Surrogate-model predictions

Crystal & Theory & Remark & Interfacial work of separation [J m⁻²] \\
\hline
cubic PdCu3 (110) deposited on cubic Nb3Sn (110) & surrogate r2SCAN+rVV10 & - & 4.4 \\
normal spinel MgIn2S4 (100) deposited on layered perovskite Ca3Ti2O7 (100) & surrogate r2SCAN+rVV10 & - & 0.61 \\
Pnma CoB(110) on P21/m HfSe3(101) & surrogate r2SCAN+rVV10 & this method failed a lab check: work of separation & 1.78 \\
Pm-3m YAg(100) on P63/mmc PtSb(10-10) & surrogate r2SCAN+rVV10 & - & 2.98 \\